* C2H10Cl2N2O (P21/c): ML-r2SCAN+rVV10 bulk elastic modulus 18.1 GPa
* MgBe3Se4 (I-42m), native Se interstitial (Se_i), defect formation energy minimized over growth conditions: ML-r2SCAN+rVV10 with HSE06 band edges (remark: further charges may be stable) ΔHf (EF = E_VBM + Eg/2) 2.39 eV
* Ti3InC2 MAX phase: ML-r²SCAN bare plasma frequency ωpl 3.39 eV
* HfMo2Si2 (Imm2), Hf–Mo antisite pair, charge: 0: ML-r²SCAN energy cost of swapping two nearby atoms 0.30 eV